Machine-learning estimates, not calculations

ML-estimated r²SCAN+rVV10 predicts that TiC(100) (Fm3̄m) on a FeNi(001) (P4/mmm) substrate has an ideal work of separation (W_sep) of 3.64 J m-2.

ML-estimated r²SCAN+rVV10 predicts that SnO₂(100) (P4₂/mnm) on a Rb₂O(111) (Fm3̄m) substrate has an ideal work of separation (W_sep) of 0.77 J m-2.

ML-estimated r²SCAN+rVV10 predicts that NbAu₂(101̄0) (P6/mmm) on an YVO₄(100) (I4₁/amd) substrate (remark: this method failed a lab check: work of separation) has an ideal work of separation (W_sep) of 1.88 J m-2.

ML-estimated r²SCAN+rVV10 gives P4/mmm TiAl(110) on Fm-3m KBr(100) (remark: this method failed a lab check: work of separation) an ideal work of separation (W_sep) of 0.3 J m-2.

ML-estimated r²SCAN+rVV10 gives NbPd₃(001) (I4/mmm) on a SrSnO₃(010) (Pnma) substrate (remark: this method failed a lab check: work of separation) an ideal work of separation (W_sep) of 3.83 J m-2.

ML-estimated r²SCAN+rVV10 predicts that Ti₃SiC₂(0001) (P6₃/mmc) on a WTe₂(001) (Pmn2₁) substrate has an ideal work of separation (W_sep) of 2.16 J m-2.

ML-estimated r²SCAN+rVV10 predicts that P4/mmm MnAl(001) on Pm-3m Ti3InN(100) has an ideal work of separation (W_sep) of 3.57 J m-2.

ML-estimated r²SCAN+rVV10 gives FeNi₃(100) (Pm3̄m) on a CdS(112̄0) (P6₃mc) substrate (remark: this method failed a lab check: work of separation) an ideal work of separation (W_sep) of 2.3 J m-2.

ML-estimated r²SCAN+rVV10 gives Pt3Sn(111) on Mo2N(001) (anti-anatase structure) (remark: this method has passed no lab check, and failed one on pairs that react) a separation work of 3.18 J m-2.

ML-estimated r²SCAN+rVV10 gives CoAl(110) on top of N-ended Ti₃AlN(001) (remark: this method has passed no lab check, and failed one on pairs that react) a separation work of 3.16 J m-2.

ML-estimated r²SCAN+rVV10 predicts that Ti(0001) on top of NiSi₂(110) (remark: this method has passed no lab check, and failed one on pairs that react) has a separation work of 4.28 J m-2.

ML-estimated r²SCAN+rVV10 predicts that Pd₄S(001) (P4̄2₁c) on a ScPd₃(110) (Pm3̄m) substrate has an ideal work of separation (W_sep) of 3.74 J m-2.